Machine-learning estimates, not calculations

[ML-r2SCAN+rVV10] Y4C5(010) on top of TbZn(110): work of separation = 2.44 J/m²
[ML-r2SCAN+rVV10] Al-terminated Ti2AlC(0001) (211 MAX type) with a Rh(111) overlayer (remark: this method has passed no lab check, and failed one on pairs that react): work of separation = 5.03 J/m²
[ML-r2SCAN+rVV10] Fm-3m YPo(100) on I-42d AgGaTe2(110) (remark: this method failed a lab check: work of separation): work of separation = 0.85 J/m²
[ML-r2SCAN+rVV10] CaHCl(001) on top of SbI3(10-11): work of separation = 0.18 J/m²
[ML-r2SCAN+rVV10] P63/mmc Cr2AlC(0001) on I4/mmm TiAl3(112): work of separation = 5.13 J/m²
[ML-r2SCAN+rVV10] Fm-3m Au(111) on R-3c CaCO3(10-11) (remark: this method failed a lab check: work of separation): work of separation = 0.45 J/m²
[ML-r2SCAN+rVV10] Cr(110) on HfC(001) (rock salt structure) (remark: this method has passed no lab check, and failed one on pairs that react): work of separation = 3.19 J/m²
[ML-r2SCAN+rVV10] TbMg(100) on top of Hf5Te4(110): work of separation = 1.88 J/m²